# Approximate values from a learned model for possibly hypothetical materials

Formula, Symmetry, Method, Long-wavelength birefringence
Sr2OI2, No. 164, ML-r2SCAN+rVV10 shifted to the HSE06 gap, 0.0236
Ca3NiTa2O9, P-3m1, ML-r2SCAN+U shifted to the HSE06 gap, 0.0188
La2AuO4, No. 14, ML-r2SCAN shifted to the HSE06 gap, 0.191
Rb3Mg2Br3F4, No. 71, ML-r2SCAN+rVV10 shifted to the HSE06 gap, 0.036
Sr3O2(SO4), Cmcm, ML-r2SCAN+rVV10 shifted to the HSE06 gap, 0.033
Sr12Zn6Sn2Mo3O28, P-3m1, ML-r2SCAN shifted to the HSE06 gap, 0.068
Ca5Nb4O15, No. 164, ML-r2SCAN shifted to the HSE06 gap, 0.080
NaLiCu2O4, No. 53, ML-r2SCAN+U shifted to the HSE06 gap, 0.66
C22H24S4Se8, P-1, ML-r2SCAN+rVV10 shifted to the HSE06 gap, 0.64
CdWSbO6, No. 15, ML-r2SCAN+U shifted to the HSE06 gap, 0.231
Hf6ZrSnO16, P-42m, ML-r2SCAN shifted to the HSE06 gap, 0.074
Ba2H2Po, No. 139, ML-r2SCAN shifted to the HSE06 gap + SOC, 0.042
BeMoO4, No. 193, ML-r2SCAN shifted to the HSE06 gap, 0.0172
C3H10RbF4N, No. 11, ML-r2SCAN+rVV10 shifted to the HSE06 gap, 0.0070
AgBS2, No. 33, ML-r2SCAN shifted to the HSE06 gap, 0.084
NiC4O4·6H2O, No. 14, ML-r2SCAN+U shifted to the HSE06 gap, 0.207